Approximate values from a learned model for possibly hypothetical materials (not calculations)

compound  symmetry  system  theory  result
BaGaAlS4  P4/nbm  300 K  ML-r2SCAN+rVV10  κ_lat without phonon-isotope scattering 4.6 W m-1 K-1
Sr3GeBr2  Immm  -  ML-r2SCAN  Tr(κL)/3 of the isotopically pure material at 300 K (BTE, r2SCAN functional) 1.31 W m-1 K-1
AgBiCr4Se8  F-43m  300 K  ML-r2SCAN  κ_lat without phonon-isotope scattering 3.5 W m-1 K-1
SnGe2Si  I-42d  temperature: 300  ML-r2SCAN  Tr(κL)/3 of the isotopically pure material at 300 K (BTE, r2SCAN functional) 35 W m-1 K-1
Cu5(SeO3)4Cl2  P2_1/c  300 K  ML-r2SCAN  κ_lat without phonon-isotope scattering 1.50 W m-1 K-1
Cu2CdSiTe4  I-4  temperature: 300  ML-r2SCAN  Tr(κL)/3 of the isotopically pure material at 300 K (BTE, r2SCAN functional) 4.4 W m-1 K-1
Sr2CrPaS6  P2_1/c  -  ML-r2SCAN+rVV10  Tr(κL)/3 of the isotopically pure material at 300 K (BTE, r2SCAN functional) 2.23 W m-1 K-1
Ba2As2Te5  P2_1  300 K  ML-r2SCAN+rVV10  κ_lat without phonon-isotope scattering 0.56 W m-1 K-1
Be2TeSe  P-4m2  300 K  ML-r2SCAN  κ_lat without phonon-isotope scattering 74 W m-1 K-1
Mg3ZrZnGa2N6  I-42m  -  ML-r2SCAN  Tr(κL)/3 of the isotopically pure material at 300 K (BTE, r2SCAN functional) 35 W m-1 K-1
K2PrSbS4  C2  temperature: 300  ML-r2SCAN+rVV10  Tr(κL)/3 of the isotopically pure material at 300 K (BTE, r2SCAN functional) 1.09 W m-1 K-1
Li2AcRhH8  P-3m1  temperature: 300  ML-r2SCAN  Tr(κL)/3 of the isotopically pure material at 300 K (BTE, r2SCAN functional) 3.5 W m-1 K-1
SrNbCd3SbO9  P-31c  temperature: 300  ML-r2SCAN  Tr(κL)/3 of the isotopically pure material at 300 K (BTE, r2SCAN functional) 2.43 W m-1 K-1
Y2NiSiO6  Pna2_1  300 K  ML-r2SCAN+U  κ_lat without phonon-isotope scattering 4.3 W m-1 K-1
BaCa2O3  P-3m1  -  ML-r2SCAN  Tr(κL)/3 of the isotopically pure material at 300 K (BTE, r2SCAN functional) 3.8 W m-1 K-1
BGaO3  R-3c  300 K  ML-r2SCAN  κ_lat without phonon-isotope scattering 16.7 W m-1 K-1